compound	theory	remark	static dielectric constant
amorphous 55B$_{2}$O$_{3}$·34.1TiO$_{2}$·10.9SiO$_{2}$	ML-r2SCAN meta-GGA	a learned potential made the glass	5.90
a-Si$_{64}$P$_{11}$N$_{16}$H$_{9}$ (2.537 g/cc)	ML-r2SCAN meta-GGA	a learned potential made the glass	15.7
amorphous 90.7ZrO$_{2}$·9.3Y$_{2}$O$_{3}$	ML-r2SCAN meta-GGA	a learned potential made the glass	23.2
amorphous 88.9TiO$_{2}$·11.1Al$_{2}$O$_{3}$	ML-r2SCAN meta-GGA	a learned potential made the glass	25.5
amorphous 52.9ZrO$_{2}$·24.3La$_{2}$O$_{3}$·22.8Al$_{2}$O$_{3}$	ML-r2SCAN meta-GGA	a learned potential made the glass	19.8
amorphous Hf57Mg38Y5 oxide	ML-r2SCAN meta-GGA	a learned potential made the glass	16.6
a-Ga$_{0.92}$Al$_{0.08}$O$_{0.6}$N$_{0.6}$	ML-r2SCAN meta-GGA	a learned potential made the glass	12.3
amorphous In67Sn17Y12Zn4 oxide	ML-r2SCAN meta-GGA	a learned potential made the glass	16.2
a-Si$_{57}$B$_{43}$ (2.215 g/cc)	ML-r2SCAN meta-GGA	a learned potential made the glass	19.5
amorphous 80.2SiO$_{2}$·12In$_{2}$O$_{3}$·7.8B$_{2}$O$_{3}$	ML-r2SCAN meta-GGA	a learned potential made the glass	5.49
a-Bi$_{0.34}$Si$_{0.26}$Al$_{0.2}$Hf$_{0.2}$O$_{0.083}$N$_{1.098}$	ML-r2SCAN meta-GGA	a learned potential made the glass	18.6
amorphous 69.3SiO$_{2}$·30.7Bi$_{2}$O$_{3}$	ML-r2SCAN meta-GGA	a learned potential made the glass	12.6
amorphous 83.7GeO$_{2}$·16.3Ga$_{2}$O$_{3}$	ML-r2SCAN meta-GGA	a learned potential made the glass	7.29
amorphous 45.3BaO·44.2SiO$_{2}$·10.5Al$_{2}$O$_{3}$	ML-r2SCAN meta-GGA	a learned potential made the glass	9.9
a-La$_{0.52}$Hf$_{0.48}$O$_{0.713}$N$_{0.685}$	ML-r2SCAN meta-GGA	a learned potential made the glass	25.3
amorphous Ge13In13Se45S29	ML-r2SCAN meta-GGA	a learned potential made the glass	10.6
a-In$_{8}$Ge$_{45}$Te$_{17}$Se$_{30}$	ML-r2SCAN meta-GGA	a learned potential made the glass	26.9
amorphous 96.4SiO$_{2}$·3.6P$_{2}$O$_{5}$	ML-r2SCAN meta-GGA	a learned potential made the glass	3.83
amorphous 81Al$_{2}$O$_{3}$·14La$_{2}$O$_{3}$·5Y$_{2}$O$_{3}$	ML-r2SCAN meta-GGA	a learned potential made the glass	11.4
amorphous As31S69	ML-r2SCAN meta-GGA	a learned potential made the glass	7.6
amorphous Ge47Si39Ca14 oxide	ML-r2SCAN meta-GGA	a learned potential made the glass	6.29
amorphous 70.4PbO·11.7Bi$_{2}$O$_{3}$·10.1WO$_{3}$·7.8TeO$_{2}$	ML-r2SCAN meta-GGA	a learned potential made the glass	20.4
amorphous W83Ta17 oxide	ML-r2SCAN meta-GGA	a learned potential made the glass	13.1
amorphous Hf59Fe41 oxide	ML-r2SCAN meta-GGA	a learned potential made the glass	18.3
amorphous 79TeO$_{2}$·10ZnO·7HfO$_{2}$·4WO$_{3}$	ML-r2SCAN meta-GGA	a learned potential made the glass	20.8
amorphous Co56Si23Al11Hf10 oxide	ML-r2SCAN meta-GGA	a learned potential made the glass	10.2
amorphous 54.5Al$_{2}$O$_{3}$·37.4SiO$_{2}$·8.1La$_{2}$O$_{3}$	ML-r2SCAN meta-GGA	a learned potential made the glass	9.0
amorphous 59.2WO$_{3}$·23.9Ta$_{2}$O$_{5}$·16.9Nb$_{2}$O$_{5}$	ML-r2SCAN meta-GGA	a learned potential made the glass	15.4
amorphous 27.4B$_{2}$O$_{3}$·51.9SnO$_{2}$·20.7In$_{2}$O$_{3}$	ML-r2SCAN meta-GGA	a learned potential made the glass	11.6
amorphous Sc44Ta33Zr23 oxide	ML-r2SCAN meta-GGA	a learned potential made the glass	21.4
amorphous 31.9Al$_{2}$O$_{3}$·58.2SiO$_{2}$·9.9In$_{2}$O$_{3}$	ML-r2SCAN meta-GGA	a learned potential made the glass	7.18
amorphous 74HfO$_{2}$·10.5Y$_{2}$O$_{3}$·15.5ZrO$_{2}$	ML-r2SCAN meta-GGA	a learned potential made the glass	20.0